Approximate values from a learned model for possibly hypothetical materials (not first-principles results):

Calculations on F-43m BN(110) on Fm-3m SrF2(111) with ML-r2SCAN+rVV10 with HSE06 band edges yield a valence band offset ΔE_v (positive if lower in SrF2) of 3.5 eV.
Calculations on Ho2MgRu2Si3 (Cmcm) with ML-r2SCAN meta-GGA (remark: 4f levels left out) yield an estimated energy gap of 0.0 eV.
Calculations on Al(001)/Co-ended FeSi-structured CoSi(111) with ML-r2SCAN+rVV10 (remark: this method failed a lab check) yield a W_sep of 2.9 J/m2.
Calculations on the (116) surface of YCu2Ge2 (I4/mmm) with ML-r2SCAN meta-GGA yield a specific surface energy of 1.2 J/m2.
With ML-HSE06 + SOC, we obtain for InxGa1−xAs (x = 0.375)/GaAs1−xPx (x = 0.1875), (001) orientation, at the in-plane lattice constant of InP (remark: this method failed a lab check) a conduction band offset ΔE_c (positive if lower in In0.375Ga0.625As) of 0.3 eV.
Calculations on the (10-10) surface plane of LiPS2Zr2 (P6_3/mmc) with ML-r2SCAN meta-GGA yield an adsorption energy E_ads of H at the r2SCAN level of -0.5 eV.
Calculations on Cmcm KCuO2(110) on Pm-3m BaSnO3(100), fit 4 with ML-r2SCAN+rVV10 (remark: this method failed a lab check) yield a W_sep of 1.0 J/m2.
Calculations on LiHgAs (P63/mmc) with ML-HSE06 hybrid DFT yield an estimated energy gap of 0.0 eV.
Calculations on the V_S (q = 0) defect in Mg2Mn3S8Sb (C2/m) (S-rich chemical potentials) with ML-r2SCAN meta-GGA yield a ΔE_f of 1.1 eV.
With ML-r2SCAN with HSE06's shift, we obtain for amorphous tungsten oxynitride (WO1.93N0.714) (remark: a learned potential made the glass; this method failed a lab check) an estimated optical band gap E_g from the Tauc plot of 3.2 eV.
Calculations on InxGa1−xP (x = 0.8125)/GaAs1−xSbx (x = 0.4375), (001) orientation, at the in-plane lattice constant of GaAs0.5Sb0.5 with ML-HSE06 + SOC (remark: this method failed a lab check) yield a valence band offset ΔE_v (positive if lower in GaAs0.5625Sb0.4375) of -0.7 eV.
Calculations on the O_Sb defect in AgS2Sb (C2/c) (growth conditions giving the lowest defect formation energy) with ML-r2SCAN with HSE06 band edges (remark: further charges may be stable) yield a formation energy (E_F = E_g/2) of 1.4 eV.
Calculations on Al(001)/orthorhombic perovskite-structured LaInO3(001) with ML-r2SCAN+rVV10 (remark: this method failed a lab check) yield a W_sep of 1.9 J/m2.
With ML-r2SCAN+rVV10 with HSE06 band edges, we obtain for 1L-SnS in contact with TiS2 (remark: this method failed a lab check) an electron barrier height of 1.9 eV.
With ML-r2SCAN+rVV10, we obtain for the V_Al (q = 0) defect in zinc-blende AlSb (Al-rich chemical potentials) a ΔE_f of 3.1 eV.
With ML-r2SCAN+U, we obtain for Al2O16Se5 (P2/c) a hole effective mass m_p* of 8 m_0.
Calculations on amorphous Ti0.45Ta0.32La0.23O2.04 with ML-r2SCAN+rVV10 (remark: a learned potential made the glass) yield a Young's modulus of 99 GPa.
Calculations on a-Hf0.6Zr0.4O2 deposited on Si with ML-r2SCAN with hybrid band edges (remark: a learned potential made the glass; this method failed a lab check) yield an electron tunneling barrier of 1.3 eV.
With ML-r2SCAN meta-GGA, we obtain for Sr5RhAg4 (P4/mmm) an estimated energy gap of 0.0 eV.
With ML-r2SCAN meta-GGA, we obtain for the (10-1) surface of Mg8Au2Ga (C2/m) an adsorption energy E_ads of H at the r2SCAN level of -0.2 eV.
With ML-r2SCAN+rVV10, we obtain for the V_Sb (q = 0) defect in Ba3Mg2Sb4 (C2/m) (Sb-rich chemical potentials) a ΔE_f of 1.5 eV.
Calculations on the (010) surface of La4Ga2O9 (Cmcm) with ML-r2SCAN meta-GGA yield a specific surface energy of 1.0 J/m2.
Calculations on a-Ga0.8La0.2O2.3 deposited on GaN with ML-r2SCAN with hybrid band edges (remark: a learned potential made the glass; this method failed a lab check) yield an electron tunneling barrier of 1.1 eV.
With ML-GW (G₀W₀@r2SCAN), we obtain for GdNO4 (P6_1) an estimated energy gap of 5.9 eV.